Estimates for ideal, clean interfaces

| Compound | Method | Remark | Work of separation [J/m²] |
|---|---|---|---|
| P6$_{3}$/mmc Cr$_{2}$AlC(0001) grown on R$\bar{3}$m Al$_{4}$C$_{3}$(0001) | ML-predicted r2SCAN+rVV10 | this method failed a lab check: work of separation | 2.36 |
| Pm$\bar{3}$m VRh$_{3}$(100) grown on Pm$\bar{3}$n W(100) | ML-predicted r2SCAN+rVV10 | - | 5.85 |
| Fm-3m Ir(100) on R-3m As(0001) | ML-predicted r2SCAN+rVV10 | - | 2.77 |
| Fm$\bar{3}$m NaBr(100) grown on P4$_{2}$/mnm ZnF$_{2}$(100) | ML-predicted r2SCAN+rVV10 | - | 0.38 |
| P4/mmm Ba2Nb5O9(001) on I4/mmm In(110) | ML-predicted r2SCAN+rVV10 | - | 0.9 |
| I4$_{1}$md TaAs(101) grown on R3m GeTe(11$\bar{2}$0) | ML-predicted r2SCAN+rVV10 | this method failed a lab check: work of separation | 1.42 |
| Pm$\bar{3}$m AuZn(110) grown on Fm$\bar{3}$m Al(110) | ML-predicted r2SCAN+rVV10 | - | 2.27 |
| Im-3m Na(100) on Fm-3m Ac(100) | ML-predicted r2SCAN+rVV10 | - | 0.89 |
| Pnma SrZrO3(101) on Cmc21 Rb2Se3(010) | ML-predicted r2SCAN+rVV10 | - | 0.82 |
| Fddd TiSi$_{2}$(111) grown on P6/mmm LaCu$_{2}$(10$\bar{1}$0) | ML-predicted r2SCAN+rVV10 | - | 2.7 |
| P2$_{1}$/c Pd$_{7}$Se$_{2}$(001) grown on P6$_{3}$/mmc Zr$_{3}$Al$_{3}$C$_{5}$(0001) | ML-predicted r2SCAN+rVV10 | - | 3.41 |
| Pm-3m MgAu(111) on P4/mmm CoPt(101) | ML-predicted r2SCAN+rVV10 | - | 2.65 |